Br2Mn4O7SiTe [P2_1/m] by ML-r2SCAN+U => vib. free energy (1000 K) -280 meV/atom
GaCoO3 [C2/c] by ML-r2SCAN+U => vib. free energy (1000 K) -154 meV/atom
Mn2FeCrO6 [P1] by ML-r2SCAN+U => vib. free energy (1000 K) -184 meV/atom
MgNp2O6 [P4_2/mnm] by ML-r²SCAN => vib. free energy (1000 K) -239 meV/atom
CaMnO3 [P2_1] by ML-r²SCAN => vib. free energy (1000 K) -190 meV/atom
InKS4Si [I-4] by ML-r2SCAN+rVV10 => vib. free energy (1000 K) -363 meV/atom
Ge2Li4N6Sr3 [C2/m] by ML-r²SCAN => vib. free energy (1000 K) -224 meV/atom
Ti2Tl2C [P-3m1] by ML-r²SCAN => vib. free energy (1000 K) -371 meV/atom
Ag2BeGeS4 [Cc] by ML-r2SCAN+rVV10 => vib. free energy (1000 K) -356 meV/atom
Ba2F17RbTl3 [I-43m] by ML-r²SCAN => vib. free energy (1000 K) -400 meV/atom
C24H32CuN4O6 [P-1] by ML-r2SCAN+rVV10 => vib. free energy (1000 K) 44 meV/atom
Sr2YBiO4F2 [R3] by ML-r²SCAN => vib. free energy (1000 K) -322 meV/atom
CFe2O4 [P-1] by ML-r2SCAN+U => vib. free energy (1000 K) -174 meV/atom
Ag2BInS4 [I-4] by ML-r²SCAN => vib. free energy (1000 K) -367 meV/atom
C6H4CuI6O2 [P2_1/m] by ML-r2SCAN+rVV10 => vib. free energy (1000 K) -192 meV/atom
InO6RhSr3 [R-3c] by ML-r²SCAN => vib. free energy (1000 K) -264 meV/atom